Estimates, from a fitted model

Columns: ML-estimated band-gap energy [eV]; ML-estimated formation enthalpy [eV atom⁻¹]; ML-estimated atomic volume [Å³]; ML-estimated melting temperature [K]; ML-estimated static dielectric constant
Ga7Sb3As4 0.78, -0.31, 25.0, 1138, 14.7
Cd5SBr4 2.38, -0.78, 27.5, 864, 12.9
LiCuNbO4 2.48, -2.2, 10.62, 1425, 16.7
ErPt3S4 1.03, -0.9, 18.50, 1655, 14.9
K3Ta2SbSe11 1.55, -0.80, 28.5, 932, 12.5
Cs3Bi0.3Sb1.7Br9 2.45, -1.3, 38.1, 945, 13.1
Cs2SnI5.65Br0.35 1.26, -1.1, 44.1, 719, 8.6
Mg3S1.94Te0.06Se 4.38, -1.7, 19.37, 1750, 13.7